Estimated by a model fitted to DFT

Crystal, Space group, Case, Functional, Remark, Result
w-aluminium nitride, -, Sc_Al-C_i associate, ML-HSE, shallow levels aren't counted, ε(0/+1) − Ev 2.28 eV
bixbyite indium sesquioxide, No. 206, Ca_In-Cd_In associate, ML-estimated HSE, -, E_bind (energy released on pairing) for Fermi level at the conduction band minimum -0.4 eV
alpha-Al2O3, R-3c, Ga on Al's site next to interstitial C, surrogate HSE, shallow levels aren't counted, ε(-2/-1) − Ev 5.5 eV
polar orthorhombic hafnium dioxide, No. 29, Ca_Hf-W_Hf associate, ML-HSE, shallow levels aren't counted, ε(-3/-2) − Ev 5.13 eV
zinc-blende gallium(III) arsenide, No. 216, C_i-Na_i associate, ML-HSE, -, E_bind (energy released on pairing) for C_i⁰ + Na_i⁺¹ → (C_i-Na_i)⁺¹ 0.45 eV
α-calcium difluoride, -, Si_Ca-Sn_Ca associate, ML-estimated HSE, shallow levels aren't counted, ε(-2/0) − Ev 8.08 eV
zinc-blende aluminium arsenide, -, "Re diffusing interstitially, q=+2", ML-estimated r²SCAN, -, migration barrier 1.6 eV
diamond cubic Si, Fd-3m, interstitial Cu next to interstitial N, surrogate HSE, -, E_bind (energy released on pairing) for Cu_i⁺¹ + N_i⁺¹ → (Cu_i-N_i)⁺² 0.27 eV
monoclinic zirconium oxide, -, "Si diffusing interstitially, q=+2", ML-predicted r²SCAN, -, migration barrier 2.6 eV
4H-carborundum, -, Cd_C-Ga_Si associate, surrogate HSE, -, E_bind (energy released on pairing) for Cd_C⁰ + Ga_Si⁻¹ → (Cd_C-Ga_Si)⁻¹ 0.42 eV
zinc-blende SiGe, No. 216, "Mg_Ge-Pd_Ge associate, alloy in an ordered configuration", ML-HSE, -, E_bind (energy released on pairing) for Mg_Ge⁻² + Pd_Ge⁺¹ → (Mg_Ge-Pd_Ge)⁻¹ 0.79 eV
HfZrO4, Pc, "Al on Zr's site next to interstitial Mn, an ordered alloy", ML-HSE, shallow levels aren't counted, ε(+2/+3) − Ev 1.99 eV
orthorhombic disilicon dinitride oxide, -, "W diffusing interstitially, q=+3", estimated r²SCAN, -, migration barrier 1.12 eV
fcc platinum, -, He diffusing interstitially, ML-predicted r²SCAN, -, migration barrier 0.65 eV
h-boron nitride, No. 194, In_B-Zr_B associate, estimated HSE, shallow levels aren't counted, ε(-1/0) − Ev 4.13 eV
diamond-cubic germanium, No. 227, Fe_i-Li_i associate, estimated HSE, -, E_bind (energy released on pairing) for Fermi level at the conduction band minimum 0.19 eV
wurtzite gallium(III) nitride, -, B_Ga-Si_N associate, ML-predicted HSE, shallow levels aren't counted, ε(-1/0) − Ev 1.7 eV
tetragonal rutile stannic oxide, -, Cl_O-Ti_Sn associate, surrogate HSE, shallow levels aren't counted, ε(+1/+2) − Ev 0.21 eV
zircon-type hafnium orthosilicate, -, "W diffusing interstitially, q=+4", ML-r²SCAN, -, migration barrier 1.2 eV
zircon (ZrSiO4), -, C_O-Mg_Zr associate, surrogate HSE, shallow levels aren't counted, ε(-4/-3) − Ev 4.71 eV
low quartz (silicon dioxide), -, F_i-Li_i associate, ML-estimated HSE, shallow levels aren't counted, ε(0/+1) − Ev 0.77 eV
rutile titania, -, C_O-Na_i associate, ML-predicted HSE, -, E_bind (energy released on pairing) for C_O⁺⁶ + Na_i⁺¹ → (C_O-Na_i)⁺⁷ -0.05 eV
hexagonal lanthanum(III) oxide, No. 164, V_O-Li_i associate, ML-predicted HSE, -, E_bind (energy released on pairing) for neutral defects 0.46 eV
cubic zinc(II) sulfide, -, Se_S-Na_i associate, surrogate HSE, -, E_bind (energy released on pairing) for neutral defects 0.07 eV